ML-r²SCAN+rVV10 with HSE06 band edges gives Pm-3m TbHg(100) on I-42d CdSnP2(110) (remark: this method failed a lab check; 4f levels left out) a hole barrier of 1.0 eV. ML-r²SCAN+rVV10 with HSE06 band edges predicts that cubic BAs (110) with a fluorite-type NiSi2 (111) overlayer (remark: this method failed a lab check) has a hole barrier of 0.4 eV. ML-r²SCAN+rVV10 with HSE06 band edges gives trigonal MgCl2 (0001) with a C15 YNi2 (110) overlayer (remark: this method failed a lab check) a hole barrier of 6.1 eV. ML-r²SCAN+rVV10 with HSE06 band edges predicts that C2/m Ni3Sn4(001) on Fdd2 Au2O3(010) (remark: this method failed a lab check) has a hole barrier of 1.4 eV. ML-r²SCAN+rVV10 with HSE06 band edges gives P-31m Ta2N(0001) on R3m MoS2(0001) (remark: this method failed a lab check) a hole barrier of 0.7 eV. ML-r²SCAN+rVV10 with HSE06 band edges gives hexagonal AlN (10-10) with a cubic AuZn (110) overlayer (remark: this method failed a lab check) a hole barrier of 2.6 eV. ML-r²SCAN+rVV10 with HSE06 band edges predicts that tetragonal PdS (110) with a cubic TiN (100) overlayer (remark: this method failed a lab check) has a hole barrier of 0.9 eV. ML-r²SCAN+rVV10 with HSE06 band edges predicts that cubic Na2Se (110) with an orthorhombic Co2Si (100) overlayer (remark: this method failed a lab check) has a hole barrier of 2.3 eV. ML-r²SCAN+rVV10 with HSE06 band edges gives cubic ZnAl2O4 (110) with a cubic MgAg (100) overlayer (remark: this method failed a lab check) a hole barrier of 4.2 eV. ML-r²SCAN+rVV10 with HSE06 band edges gives orthorhombic ZnSiN2 (010) with a monoclinic Pd5B2 (201) overlayer (remark: this method failed a lab check) a hole barrier of 2.3 eV. ML-r²SCAN+rVV10 with HSE06 band edges gives Cmcm FeAl6(001) on Pm-3m PbTiO3(100) (remark: this method failed a lab check) a hole barrier of 2.6 eV. ML-r²SCAN+rVV10 with HSE06 band edges gives cubic Ca3BiN (110) with a β-Mo2N (001) overlayer (remark: this method failed a lab check) a hole barrier of 0.1 eV. ML-r²SCAN+rVV10 with HSE06 band edges predicts that monoclinic CuNbO3 (021) with a tetragonal WSi2 (001) overlayer (remark: this method failed a lab check) has a hole barrier of 1.7 eV. ML-r²SCAN+rVV10 with HSE06 band edges predicts that I4/mmm Pt2Si(112) on F-43m GaSb(110) (remark: this method failed a lab check) has a hole barrier of 0.2 eV. ML-r²SCAN+rVV10 with HSE06 band edges predicts that rhombohedral Te4O9 (0001) with a hexagonal Zr3Al3C5 (0001) overlayer (remark: this method failed a lab check) has a hole barrier of 3.0 eV. ML-r²SCAN+rVV10 with HSE06 band edges gives P63/mmc Mo2GaC(0001) on Fm-3m PbS(111) (remark: this method failed a lab check) a hole barrier of 0.7 eV. ML-r²SCAN+rVV10 with HSE06 band edges predicts that orthorhombic BaSi2O5 (100) with a tetragonal Nb5Te4 (100) overlayer (remark: this method failed a lab check) has a hole barrier of 2.5 eV. ML-r²SCAN+rVV10 with HSE06 band edges predicts that hexagonal CdS (11-20) with a tetragonal TiSb2 (110) overlayer (remark: this method failed a lab check) has a hole barrier of 2.0 eV. ML-r²SCAN+rVV10 with HSE06 band edges predicts that orthorhombic KAuO2 (010) with a tetragonal TiSb2 (101) overlayer (remark: this method failed a lab check) has a hole barrier of 1.5 eV. ML-r²SCAN+rVV10 with HSE06 band edges predicts that cubic InP (100) with a rock-salt NdSb (100) overlayer (remark: this method failed a lab check; 4f levels left out) has a hole barrier of 0.7 eV. ML-r²SCAN+rVV10 with HSE06 band edges gives cubic SnF3 (110) with a tetragonal Hf3Ge (100) overlayer (remark: this method failed a lab check) a hole barrier of 2.9 eV. ML-r²SCAN+rVV10 with HSE06 band edges gives SiO2 (110) [I-42d] with a hexagonal WC (10-10) overlayer (remark: this method failed a lab check) a hole barrier of 4.4 eV. ML-r²SCAN+rVV10 with HSE06 band edges gives monoclinic Ba2Bi2O5 (100) with a β-Mo2N (001) overlayer (remark: this method failed a lab check) a hole barrier of 2.3 eV. ML-r²SCAN+rVV10 with HSE06 band edges gives P6/mmm TiB2(0001) on R-3m Bi4Te3(10-11) (remark: this method failed a lab check) a hole barrier of 0.2 eV.